Machine-learning estimates for materials that may not exist (not simulated directly).

With ML-r2SCAN meta-GGA, we obtain for Zn2Rh4HSb3 (P-4m2) a rigidity modulus of 40.9 GPa. Calculations on Ta11WB6 (Cm) with ML-r2SCAN meta-GGA yield a rigidity modulus of 172 GPa.